Approximate values from a learned model for real and hypothetical materials (not calculations):

* cubic B<sub>3</sub>Ca<sub>4</sub>N<sub>6</sub>Na (space group Im-3m): ML-r²SCAN (remark: without LO-TO splitting) ω<sub>max</sub>(Γ) 1754 cm-1